{"compound": "Sr3Au2Sb3", "space_group": "Cmcm", "method": "ML-r2SCAN+rVV10", "formation energy per atom [eV/atom]": -0.97}